Compound & Space group & Method & Result \\
\hline
Sn2Pt & Pnnm, #58 & ML-DFT (r2SCAN) & unscreened plasma frequency 4.88 eV \\
Ge3VSe4 & Pmn21, #31 & ML-DFT (r2SCAN) & unscreened plasma frequency 1.30 eV \\
CuNi4Sr2Si4 & P63/mmc, #194 & ML-DFT (r2SCAN) & unscreened plasma frequency 4.35 eV \\
AuAlHf2 & P4/mmm, #123 & ML-DFT (r2SCAN) & unscreened plasma frequency 5.15 eV \\
IrBa3 & Cmcm, #63 & ML-r²SCAN, from the Fermi surface & average Drude plasma frequency 2.24 eV \\
Mg3AgGa4 & P4mm, #99 & ML-DFT (r2SCAN) & unscreened plasma frequency 7.81 eV \\
Y6GaSb2 & P-62m & ML-r²SCAN+rVV10 & unscreened plasma frequency 1.83 eV \\
Au9Pd4Cu16Ca3 & I4mm, #107 & ML-DFT (r2SCAN) & unscreened plasma frequency 4.41 eV \\
Ru3LaC & Pm-3m, #221 & ML-DFT (r2SCAN) & intraband plasma energy at the r2SCAN level 4.92 eV \\
Ba2CuAuO4 & P4/mmm & ML-DFT (r2SCAN) & unscreened plasma frequency 2.49 eV \\
Li2NiAl & F-43m & ML-DFT (r2SCAN) & unscreened plasma frequency 7.04 eV \\
Ir2Fe2GaMg3O12 & Pc, #7 & ML-DFT (r2SCAN) & unscreened plasma frequency 0.55 eV \\
TiMoCo & Amm2 & ML-DFT (r2SCAN) & unscreened plasma frequency 2.22 eV \\
Rh2Hf9P4 & P4/mbm, #127 & ML-DFT (r2SCAN) & unscreened plasma frequency 2.54 eV \\
KSc5S4 & C2/m, #12 & ML-DFT (r2SCAN) & unscreened plasma frequency 2.35 eV \\
BY2Mg9 & P4/mmm, #123 & ML-DFT (r2SCAN) & unscreened plasma frequency 3.94 eV \\
GePtAl4 & P212121, #19 & ML-DFT (r2SCAN) & unscreened plasma frequency 3.50 eV \\
Zn3Pd4La2Si & P-4m2, #115 & ML-DFT (r2SCAN) & unscreened plasma frequency 3.90 eV \\
Mo2Ta2La & I4/mmm, #139 & ML-DFT (r2SCAN) & unscreened plasma frequency 4.42 eV \\
CuPd3Sb2 & Ibam, #72 & ML-DFT (r2SCAN) & unscreened plasma frequency 4.70 eV \\
BiInCa2O & P4/mmm, #123 & ML-DFT (r2SCAN) & unscreened plasma frequency 2.97 eV \\
PdRu & P63/m, #176 & ML-DFT (r2SCAN) & unscreened plasma frequency 5.07 eV \\
IrScSe2 & R-3m, #166 & ML-r²SCAN+rVV10, from the Fermi surface & average Drude plasma frequency 2.88 eV \\
Sn2HgPd6 & P3m1 & ML-DFT (r2SCAN) & unscreened plasma frequency 5.14 eV \\
AlAu4Cu2 & I4/mmm, #139 & ML-DFT (r2SCAN) & unscreened plasma frequency 6.77 eV \\
Sn3PdBa & I4mm, #107 & ML-DFT (r2SCAN) & unscreened plasma frequency 4.43 eV \\
Ga4Sc2Sr & Immm, #71 & ML-DFT (r2SCAN) & unscreened plasma frequency 3.04 eV \\
Ba3Rh3Ir2 & P4/mmm & ML-DFT (r2SCAN) & unscreened plasma frequency 3.33 eV \\
Co5Ge3 & C2/c, #15 & ML-DFT (r2SCAN) & unscreened plasma frequency 2.33 eV \\
BaSr2Ga2 & P-62m & ML-DFT (r2SCAN) & unscreened plasma frequency 1.97 eV \\
W16Re8Ti7Hf & C2/m, #12 & ML-DFT (r2SCAN) & unscreened plasma frequency 4.49 eV \\
InTaN2 & P63/mmc & ML-DFT (r2SCAN) & unscreened plasma frequency 2.46 eV \\